Estimates for ideal, clean interfaces

[ML-estimated r2SCAN+rVV10] Pm-3n Nb3Ge(111) on Pm-3m TiRe(100): work of separation per unit area = 5.45 J/m²
[ML-estimated r2SCAN+rVV10] orthorhombic BaTiO3(010)/trigonal CaMg2Sb2(0001) junction: work of separation per unit area = 0.98 J/m²